Neural-network predictions for real and hypothetical materials (not simulated directly)

* Hf3Pd2AuBN2 (001) surface (P2/m): an ML model of the study of adsorption in HSE06+D4 (starting from r2SCAN's structures) HSE06-D4 E_ad of H -0.30 eV
* Rb2UNp2Se6 (11-2) surface (C2/m): an ML model of the study of adsorption in HSE06 (starting from r2SCAN's structures) NH3 adsorption energy (HSE06) -0.73 eV